Machine-learning estimates, not calculations

ML-predicted r2SCAN+rVV10 gives the InGaAs2(112) [zincblende (110)]/SrHfO3(001) interface a work per unit area to separate the interface into two free surfaces of 1.31 J/m². ML-predicted r2SCAN+rVV10 predicts that the NdB3O6(10-1)/BiInO3(110) interface has a work per unit area to separate the interface into two free surfaces of 1.1 J/m².